A fitted model's guesses for materials that may not exist (not simulated directly)

Q: What does ML-r2SCAN give for Hf2CoPdCu2In2 (P-4m2)?
A: The R at λ = 450 nm is 41 %.

Task: estimate the ML-r2SCAN result for monoclinic Ba<sub>2</sub>Ir<sub>2</sub>Ga<sub>2</sub>Cr intermetallic (C2/m, #12).
Answer: R at λ = 450 nm 45 %

Q: What does ML-r2SCAN give for hexagonal zirconium iridium arsenide (ZrIrAs) (P-62m, #189)?
A: The R at λ = 450 nm is 49 %.

Q: What does ML-r2SCAN give for Y4Sc8Cu3Ni6Pd3 (Amm2)?
A: The R at λ = 450 nm is 50 %.

Task: estimate the ML-r2SCAN result for MgCeZrAg (P4mm).
Answer: R at λ = 450 nm 61 %

Q: What does ML-r2SCAN give for hexagonal scandium indium tin silicide (Sc<sub>4</sub>InSnSi<sub>2</sub>) (P-6m2, #187)?
A: The R at λ = 450 nm is 46 %.

Q: What does ML-r2SCAN give for cubic Tb<sub>6</sub>Mg<sub>23</sub> intermetallic (Fm-3m, #225)?
A: The R at λ = 450 nm is 68 %.

Q: What does ML-r2SCAN give for Sr2MgAg4Be3 (Amm2)?
A: The R at λ = 450 nm is 68 %.

Q: What does ML-r2SCAN give for orthorhombic MoIrBi intermetallic (Cmcm, #63)?
A: The R at λ = 450 nm is 57 %.

Q: What does ML-r2SCAN give for hexagonal calcium zirconium phosphide (CaZrP<sub>2</sub>) (P6<sub>3</sub>/mmc, #194)?
A: The R at λ = 450 nm is 30 %.

Q: What does ML-r2SCAN give for Ga3Nb2Sn3 (P63/mcm)?
A: The R at λ = 450 nm is 56 %.

Task: estimate the ML-r2SCAN result for hexagonal SrPd<sub>2</sub>Al intermetallic (P6<sub>3</sub>/mmc, #194).
Answer: R at λ = 450 nm 43 %